Surrogate-model predictions

estimated r2SCAN+rVV10 gives a film of Fe3Al2Si4(010) on V3Sb(110) a separation work of 5.1 J m⁻².
estimated r2SCAN+rVV10 gives a film of Ni2In3(10-10) on HfN(100) a separation work of 2.2 J m⁻².